formula  space group  case  functional  remark  result
orthorhombic Hf$_5$Rh  Cmmm, No. 65  (130) slab  ML-r²SCAN  -  specific surface energy 1.9 J m⁻²
tetragonal Na$_4$UMo$_4$O$_{16}$  I4$_1$/a, No. 88  -  ML-r2SCAN+U  without LO-TO splitting  highest-frequency Γ mode without LO–TO splitting 955 cm⁻¹
tetragonal MnGaIrS$_4$  I-4, No. 82  -  ML-r2SCAN+rVV10  -  electron effective mass 2.2 m0
a-SiO$_2$/(Ba,Ca)O$_x$/a-HfO$_2$ (Ba:Ca = 50:50 in the interlayer)  -  -  ML-r²SCAN  a learned potential made the glass; this method failed a lab check; the HfO2 is largely crystalline  change in threshold voltage -1.18 V
amorphous Zr43Al37Y13Hf7 oxide  -  -  ML-r²SCAN  a learned potential made the glass  zero-frequency dielectric constant 17
amorphous gallium-arsenic-antimony-sulfur (8 at.% Ga, 5 at.% As, 71 at.% Sb and 16 at.% S)  -  -  ML-r2SCAN+D3  a learned potential made the glass  ΔE$_{form}$ -0.1 eV per atom
La5FeZn6  Immm  (001) surface  ML-r²SCAN  -  ΔE_H* (r2SCAN) -0.7 eV
monoclinic Zn$_2$V$_2$O$_7$  C2/c, No. 15  Mg interstitial defect, at the defect's most favorable μ limit  ML-r2SCAN with HSE06 band edges  further charges may be stable  formation energy with the Fermi level at midgap 0.3 eV
YNi5  P6/mmm  (10-10) surface  ML-r²SCAN  -  *H$_2$O adsorption energy ΔE from r2SCAN -0.9 eV
monoclinic K$_2$PuSbS$_4$  P2/m, No. 10  Nb-on-Sb substitution  ML-DD-RSH-CAM  further charges may be stable  E(1−/0) - E$_{VBM}$ 1.9 eV
TiO$_2$ (100) [P4$_2$/mnm] grown on CdBr$_2$ (0001)  -  -  ML-r2SCAN+rVV10  this method failed a lab check  interface separation energy 0.2 J m⁻²
In0.625Ga0.375As0.6875P0.3125/In0.375Al0.375Ga0.25As on In0.625Al0.375As(001)  -  -  ML-HSE06 with spin–orbit coupling  this method failed a lab check  band offset CBM(In$_{0.375}$Al$_{0.375}$Ga$_{0.25}$As) − CBM(In$_{0.625}$Ga$_{0.375}$As$_{0.6875}$P$_{0.3125}$) 0.3 eV
HfAl$_3$–AlGaN$_2$ (0001) interface  -  -  ML-r²SCAN  -  interface energy per unit area 0.6 J m⁻²
orthorhombic Y$_2$Sc$_3$In$_5$Te$_2$O$_3$  Pca2$_1$, No. 29  -  ML-rev-vdW-DF2  -  predicted E$_g$ 0.0 eV
tetragonal Mn$_2$ZnSnS$_4$  I-42m, No. 121  neutral S vacancy, μ_S at the S-rich limit  ML-r²SCAN  -  E$_{form}$ 2.9 eV
LaSb3O9  P21/m  La migration by the vacancy mechanism, charge: 3, path: the easiest  ML-HSE06 on a learned potential's paths  -  barrier height for migration 3.4 eV
single-layer BiOBr in contact with AuAl$_2$ (111)  -  -  ML-r2SCAN+rVV10  -  work of adhesion W$_{adh}$ for rigid separation 0.3 J m⁻²
Nb$_5$Te$_4$–ZnO (0001) interface  -  -  ML-r2SCAN with HSE06 band edges  this method failed a lab check  electron barrier height -0.7 eV
P4/mmm TaRu(110) on F-43m BN(110)  -  -  ML-r2SCAN+rVV10  this method failed a lab check  interface separation energy 2.9 J m⁻²
orthorhombic Ca$_3$CdS$_4$  Imm2, No. 44  -  ML-r²SCAN  -  direction-averaged phonon thermal conductivity of the isotopically pure crystal at 300 K from the Boltzmann transport equation with r2SCAN 6 W/(m K)
Nb5Mn4Pd  C2/m  -  ML-r²SCAN  -  room-temperature resistivity 57 micro-ohm cm
HfTiZnC  P63mc  (20-21) surface  ML-r²SCAN  -  specific surface energy 1.9 J m⁻²
Sr3Si2O7  I4/mmm  Al on Si's site  an ML model of the study of a defect (r2SCAN, against HSE06's band edges)  further charges may be stable  defect formation energy for a midgap Fermi level, minimized over the allowed atomic chemical potentials -1.7 eV
orthorhombic Y$_2$CuTe  Cmcm, No. 63  -  ML-r2SCAN+rVV10  -  shear modulus 33 GPa
monoclinic Li$_2$C$_2$O$_4$  P2$_1$/c, No. 14  -  ML-r²SCAN  -  ion-clamped dielectric constant (r²SCAN) 2.5
trigonal ReAs$_2$O  P3m1, No. 156  -  ML-r2SCAN+rVV10  -  predicted E$_g$ 0.0 eV
amorphous SiC$_{0.754}$ (ρ = 2.474 g/cm³)  -  -  ML-r2SCAN+rVV10  a learned potential made the glass  per-atom formation energy 0.3 eV per atom
CoGa$_3$ (001) on an OsAs$_2$ (010) substrate  -  -  ML-r2SCAN+rVV10 with HSE06 band edges  this method failed a lab check  electron barrier height 0.2 eV
trigonal ScMn$_2$Pd$_{14}$Pt$_3$  P-3, No. 147  -  ML-HSE  -  predicted E$_g$ 0.0 eV
monoclinic C$_5$H$_7$NO  P2$_1$/c, No. 14  -  ML-HSE  -  static dielectric constant 3.8
cubic Cu$_2$BiO$_4$  Fd-3m, No. 227  (311) slab  ML-r2SCAN+U+rVV10  -  specific surface energy 0.9 J m⁻²
amorphous S90Ba10 oxynitride with 14% N  -  -  ML-r2SCAN+rVV10  a learned potential made the glass  per-atom formation energy -1.7 eV per atom